Approximate values from a learned model for materials that may not exist (not simulated directly)

Q: What does ML-r2SCAN give for BaSb2O6 (barium antimonate) [Fddd]?
A: The electronic dielectric constant is 3.3.

Task: estimate the ML-r²SCAN and HSE06 result for Li7CeU2Se10 [P2_1/c].
Answer: electronic dielectric constant 5.9

Q: What does ML-r2SCAN give for DyVO4 (dysprosium vanadate) [I4_1/amd]?
A: The electronic dielectric constant is 4.0.

Task: estimate the ML-HSE06 result for NaSrBi [Pnma].
Answer: electronic dielectric constant 9